{"compound": "melt-quenched amorphous Sb-Se-Ge (26 at.% Se and 19 at.% Ge, balance Sb)", "method": "ML-r2SCAN+rVV10", "remark": "a learned potential made the glass", "mean coordination": 3}
{"compound": "a-Fe-B-Ta (23 at.% B and 12 at.% Ta, balance Fe)", "method": "ML-DFT-r2SCAN", "remark": "a learned potential made the glass", "mean coordination": 12}
{"compound": "melt-quenched amorphous C-B-N (23 at.% B and 6 at.% N, balance C, mass density 2.720 g cm⁻³)", "method": "ML-r2SCAN+rVV10", "remark": "a learned potential made the glass; the potential biases the coordination", "mean coordination": 4}
{"compound": "melt-quenched amorphous Se-Ge-In (32 at.% Ge and 7 at.% In, balance Se)", "method": "ML-r2SCAN+rVV10", "remark": "a learned potential made the glass", "mean coordination": 3}